Machine-learning estimates, not calculations

formula  functional  W_sep [J m-2]
P63/mmc Re(10-10) on I4/mmm ZrAl3(001)  surrogate r2SCAN+rVV10  4.57